Values estimated by a neural network for possibly hypothetical materials

We ran ML-r2SCAN+rVV10 with HSE06 band edges on the NbAs2(001) [C2/m]/RbF(100) [Fm-3m] interface (remark: this method failed a lab check) and found that its electron Schottky barrier is 1.20 eV. When the Ca(110) [Fm-3m]/BaF2(110) [Fm-3m] interface is calculated with ML-r2SCAN+rVV10 with HSE06 band edges (remark: this method failed a lab check), the electron Schottky barrier is 0.98 eV. When P63/mmc Ti(0001) on P-3c1 Mg4Ta2O9(0001), fit 2 is calculated with ML-r2SCAN+rVV10 with HSE06 band edges (remark: this method failed a lab check), the electron Schottky barrier is 0.83 eV. When the NbB(010) [Cmcm]/SrO(100) [Fm-3m] interface is calculated with ML-r2SCAN+rVV10 with HSE06 band edges (remark: this method failed a lab check), the electron Schottky barrier is 0.45 eV. When Cmcm YGe3(001) on Fm-3m MgO(100) is calculated with ML-r2SCAN+rVV10 with HSE06 band edges (remark: this method failed a lab check), the electron Schottky barrier is 3.33 eV. We ran ML-r2SCAN+rVV10 with HSE06 band edges on the Al(100) [Fm-3m]/LiNbO3(11-20) [R3c] interface (remark: this method failed a lab check) and found that its electron Schottky barrier is 0.41 eV. When the HfSi(110) [Pnma]/MgSe(100) [Fm-3m] interface is calculated with ML-r2SCAN+rVV10 with HSE06 band edges (remark: this method failed a lab check), the electron Schottky barrier is 0.73 eV. When the Tc(10-10) [P6_3/mmc]/ZnGeAs2(101) [I-42d] interface is calculated with ML-r2SCAN+rVV10 with HSE06 band edges (remark: this method failed a lab check), the electron Schottky barrier is 0.76 eV. We ran ML-r2SCAN+rVV10 with HSE06 band edges on the TiSi(110) [Pnma]/InGaP2(100) [P-4m2] [zincblende (110)] interface (remark: this method failed a lab check) and found that its electron Schottky barrier is 0.89 eV. When the ThN(110) [Fm-3m]/La2O2S(01-11) [P-3m1] interface is calculated with ML-r2SCAN+rVV10 with HSE06 band edges (remark: this method failed a lab check), the electron Schottky barrier is 0.62 eV. When Immm V3B4(001) on Fmmm Cs2V3(001) is calculated with ML-r2SCAN+rVV10 with HSE06 band edges (remark: this method failed a lab check), the electron Schottky barrier is 0.75 eV. When the NbN(100) [Fm-3m]/LiNbO3(11-20) [R3c] interface is calculated with ML-r2SCAN+rVV10 with HSE06 band edges (remark: this method failed a lab check), the electron Schottky barrier is 0.64 eV. When the MnPt(001) [P4/mmm]/ZrO2(101) [P4_2/nmc] interface is calculated with ML-r2SCAN+rVV10 with HSE06 band edges (remark: this method failed a lab check), the electron Schottky barrier is 1.44 eV. We ran ML-r2SCAN+rVV10 with HSE06 band edges on the LaMg3(100) [Fm-3m]/HgCdTe2(100) [P-4m2] [zincblende (110)] interface (remark: this method failed a lab check) and found that its electron Schottky barrier is -0.38 eV. When the Y2C(10-14) [R-3m]/MgGeN2(010) [Pna2_1] interface, lattice match 2 is calculated with ML-r2SCAN+rVV10 with HSE06 band edges (remark: this method failed a lab check), the electron Schottky barrier is 1.56 eV. We ran ML-r2SCAN+rVV10 with HSE06 band edges on the RuO2(100) [P4_2/mnm]/Sr3BiN(110) [Pm-3m] interface (remark: this method failed a lab check) and found that its electron Schottky barrier is 0.97 eV. When Fm-3m Au(110) on F-43m SiGe(110) is calculated with ML-r2SCAN+rVV10 with HSE06 band edges (remark: this method failed a lab check), the electron Schottky barrier is 0.84 eV. When P63/mmc ZrNi3(10-10) on R-3c Cr2O3(0001) is calculated with ML-r2SCAN+rVV10 with HSE06 band edges (remark: this method failed a lab check), the electron Schottky barrier is 1.53 eV. When the Mg(0001) [P6_3/mmc]/ZnGeN2(010) [Pna2_1] interface is calculated with ML-r2SCAN+rVV10 with HSE06 band edges (remark: this method failed a lab check), the electron Schottky barrier is 1.17 eV. When the Cu3Sn(021) [Pmmn]/NaInSe2(10-14) [R-3m] interface is calculated with ML-r2SCAN+rVV10 with HSE06 band edges (remark: this method failed a lab check), the electron Schottky barrier is 0.22 eV. When the YP(100) [Fm-3m]/BiF3(100) [Pnma] interface is calculated with ML-r2SCAN+rVV10 with HSE06 band edges (remark: this method failed a lab check), the electron Schottky barrier is 1.44 eV. We ran ML-r2SCAN+rVV10 with HSE06 band edges on P-3m1 PtTe2(0001) on Fd-3m MgAl2O4(100) (remark: this method failed a lab check) and found that its electron Schottky barrier is 2.91 eV. We ran ML-r2SCAN+rVV10 with HSE06 band edges on Fm-3m Cu(111) on F-43m BeTe(110) (remark: this method failed a lab check) and found that its electron Schottky barrier is 1.27 eV. When the TiAl3(001) [I4/mmm]/B4C(010) [Cm] interface is calculated with ML-r2SCAN+rVV10 with HSE06 band edges (remark: this method failed a lab check), the electron Schottky barrier is 2.14 eV.